Surrogate-model predictions for possibly hypothetical materials (not first-principles results).

Compound	Symmetry	System	Functional	Surface energy γ [J/m²]
Pt2MnGa	Fm-3m	(331) surface	ML-r²SCAN	1.29
Sr3Ca3Mg2Ga2Ag8	Pmm2	(100)-oriented surface	ML-r²SCAN	0.72